Estimated by a model fitted to DFT

estimated r2SCAN+rVV10 predicts that SrSe(100) (Fm-3m) on a BAs(110) (F-43m) substrate has a work of separation per unit area of 0.35 J m⁻².
estimated r2SCAN+rVV10 gives Fd-3m LaPt2(110) on Fm-3m Al(110) a work of separation per unit area of 3.55 J m⁻².
estimated r2SCAN+rVV10 gives V2AlC(0001) (P63/mmc) on a Mg2GeO4(111) (Fd-3m) substrate (remark: this method failed a lab check: work of separation) a work of separation per unit area of 3.85 J m⁻².
estimated r2SCAN+rVV10 gives NbSe2(0001) (P63/mmc) on an As(0001) (R-3m) substrate a work of separation per unit area of 0.39 J m⁻².
estimated r2SCAN+rVV10 predicts that R-3m RbHoSe2(0001) on I4/mcm KInTe2(100) has a work of separation per unit area of 0.29 J m⁻².
estimated r2SCAN+rVV10 gives Pm-3m ScPt(110) on P63/mmc Zr(10-10) a work of separation per unit area of 3.04 J m⁻².
estimated r2SCAN+rVV10 gives Au2O3(110) (Fdd2) on a LaAsTe(001) (Pnma) substrate a work of separation per unit area of 3.14 J m⁻².
estimated r2SCAN+rVV10 predicts that In(101) on Cu2O(111) (cuprite structure) (remark: this method failed a lab check: a work of adhesion's change between two substrates) has an interface separation energy of 1.32 J m⁻².
estimated r2SCAN+rVV10 gives P63/mmc MnBi(10-10) on R-3c LaAlO3(10-14) (remark: this method failed a lab check: work of separation) a work of separation per unit area of 0.88 J m⁻².
estimated r2SCAN+rVV10 gives Pm-3m TiRe(100) on P63/mmc Ru2B3(10-12) a work of separation per unit area of 5.49 J m⁻².
estimated r2SCAN+rVV10 gives Ag(111) (Fm-3m) on an Al2O3(100) (C2/m) substrate (remark: this method failed a lab check: work of separation) a work of separation per unit area of 0.5 J m⁻².
estimated r2SCAN+rVV10 predicts that In(101) on NbN(110) (rock salt structure) (remark: this method has passed no lab check, and failed one on pairs that react) has an interface separation energy of 2.09 J m⁻².
estimated r2SCAN+rVV10 predicts that Ag(111) (Fm-3m) on a MoO2(010) (P21/c) substrate has a work of separation per unit area of 0.83 J m⁻².
estimated r2SCAN+rVV10 gives Au(110) (Fm-3m) on a WSe2(0001) (P63/mmc) substrate (remark: this method failed a lab check: work of separation) a work of separation per unit area of 0.85 J m⁻².
estimated r2SCAN+rVV10 gives Nb6C5(110) (C2/m) on a Co2FeAl(111) (Fm-3m) substrate a work of separation per unit area of 4.45 J m⁻².
estimated r2SCAN+rVV10 gives Nb2GaC(0001) (P63/mmc) on a LiCoO2(0001) (R-3m) substrate (remark: this method failed a lab check: work of separation) a work of separation per unit area of 0.81 J m⁻².